{"formula": "SiO2", "sg": "C2/m", "case": "(201) surface", "xc": "ML-r²SCAN", "VBM depth below vacuum [eV]": 7.95}
{"formula": "MnCrO3", "sg": "Cc", "case": "(010) surface, from the bulk band edges", "xc": "ML-HSE", "VBM depth below vacuum [eV]": 6.26}
{"formula": "ordered CuAlSe1.5Te0.5", "sg": "C2", "case": "V(Se) defect", "xc": "ML-r²SCAN with HSE06 band edges", "remark": "further charges may be stable", "(0/−1) acceptor level above the valence band [eV]": 1.43}
{"formula": "Ca4Bi2O", "sg": "I4/mmm", "case": "N(O) defect, optimal growth conditions for forming the defect", "xc": "ML-r²SCAN+rVV10 with HSE06 band edges", "remark": "further charges may be stable", "defect formation enthalpy with the Fermi energy at midgap [eV]": -0.42}
{"formula": "InAs/In0.625Ga0.375As0.5625Sb0.4375 on In0.3125Ga0.6875As(001)", "xc": "ML-HSE06 + SOC", "remark": "this method failed a lab check", "CBO (second layer relative to the first layer) [eV]": 0.39}
{"formula": "Cd2CoPaO6", "sg": "Fm-3m", "case": "(311) surface, from the bulk band edges", "xc": "ML-r²SCAN+U", "VBM depth below vacuum [eV]": 6.18}
{"formula": "BaNb2O6", "sg": "Pmc21", "case": "(120) surface", "xc": "ML-r²SCAN", "VBM depth below vacuum [eV]": 6.13}
{"formula": "ML palladium disulfide contacted by antimony (01-12)", "xc": "ML-r²SCAN+rVV10", "unrelaxed W_sep [J/m^2]": 0.36}
{"formula": "CeNiAsO", "sg": "P4/nmm", "xc": "ML-r²SCAN", "unscreened plasma frequency [eV]": 2.30}
{"formula": "Ir5Ge3", "sg": "R-3m", "xc": "ML-r²SCAN", "enthalpy of formation [eV/atom]": -0.12}
{"formula": "RbK2InSb2", "sg": "Ibam", "case": "Rb vacancy", "xc": "ML-r²SCAN+rVV10 with HSE06 band edges", "remark": "further charges may be stable", "(+1/0) donor level above the valence band [eV]": 0.05}
{"formula": "Ca2P", "sg": "R-3m", "case": "(10-14) surface", "xc": "ML-r²SCAN+D4", "surface energy σ [J/m^2]": 0.52}
{"formula": "germanium/Si1−xGex (x = 0.03125) interface, pseudomorphic on Si0.21875Ge0.78125(001)", "xc": "ML-HSE06 + SOC", "remark": "this method failed a lab check", "VBO (first layer relative to the second layer) [eV]": 0.62}
{"formula": "BeBrCl", "sg": "P21/m", "xc": "ML-r²SCAN+rVV10", "hole effective mass [m_e]": 2.20}
{"formula": "SiGe (110) covered by LaCo5", "xc": "ML-r²SCAN with HSE06 band edges", "remark": "this method failed a lab check", "electron Schottky barrier [eV]": 0.65}
{"formula": "Cmcm zirconium disilicide (021) on R-3c neodymium gallate (0001), fit 4", "xc": "ML-r²SCAN+rVV10 with HSE06 band edges", "remark": "this method failed a lab check; 4f levels left out", "electron Schottky barrier [eV]": 1.57}
{"formula": "a-SiO2/a-HfO2 heterostructure with a ternary oxide interlayer of 75 cation% Mg and 25 cation% Pa", "xc": "ML-r²SCAN", "remark": "a learned potential made the glass; this method failed a lab check; the HfO2 is largely crystalline", "threshold-voltage change (ΔVTH) [V]": -0.265}
{"formula": "BeMoN2", "sg": "I-4m2", "case": "Nb(Be) defect", "xc": "ML-HSE", "remark": "further charges may be stable", "(0/−1) acceptor level above the valence band [eV]": 1.22}
{"formula": "Pr2O3", "sg": "P2_1/c", "case": "(10-1) surface, from the bulk band edges", "xc": "ML-r²SCAN", "remark": "4f levels left out", "VBM depth below vacuum [eV]": 5.03}
{"formula": "MoFe15Ge16V31Te", "sg": "P1", "case": "(100) surface", "xc": "ML-r²SCAN", "surface energy σ [J/m^2]": 2.10}
{"formula": "Y8Mg9Mn6B12O5", "sg": "P-3m1", "xc": "ML-HSE", "predicted band gap [eV]": 0.00}
{"formula": "Sr2CaMgC4O12", "sg": "Pm", "case": "(010) surface, from the bulk band edges", "xc": "ML-HSE", "VBM depth below vacuum [eV]": 7.40}
{"formula": "Pd5Ni3", "sg": "Fmmm", "xc": "ML-r²SCAN", "enthalpy of formation [eV/atom]": 0.01}
{"formula": "RuBrCl3", "sg": "C2/m", "xc": "ML-r²SCAN+rVV10, averaged at 300 K", "average hole effective mass [m_e]": 3.6}
{"formula": "B11H13Zr3O8", "sg": "P-1", "xc": "ML-r²SCAN+rVV10", "enthalpy of formation [eV/atom]": -1.14}
{"formula": "FeCuGe", "sg": "P4/nmm", "xc": "ML-r²SCAN", "intrinsic resistivity at 300 K [micro-ohm cm]": 20.0}
{"formula": "P6/mmm aluminum diboride (10-12) on I4/mmm tin(IV) fluoride (001)", "xc": "ML-r²SCAN+rVV10 with HSE06 band edges", "remark": "this method failed a lab check", "electron Schottky barrier [eV]": 0.03}
{"formula": "Hf5TiC6", "sg": "P-3m1", "case": "(01-14) surface", "xc": "ML-RPBE", "Ead of N using RPBE [eV]": -0.18}
{"formula": "amorphous Y19.9Nb10.8Hf4.2O65.2", "xc": "ML-r²SCAN with HSE06's shift", "remark": "a learned potential made the glass; this method failed a lab check", "predicted E_Tauc [eV]": 4.55}
{"formula": "Ca2ZnSb2", "sg": "P2_1/c", "xc": "ML-HSE", "clamped-ion dielectric permittivity ε(∞)": 10.7}
{"formula": "Ca2MnN2", "sg": "C2/m", "xc": "ML-r²SCAN", "electron effective mass m* [m_e]": 1.09}
{"formula": "DyLi2Au4In", "sg": "P63mc", "xc": "ML-r²SCAN", "remark": "4f levels left out", "predicted band gap [eV]": 0.00}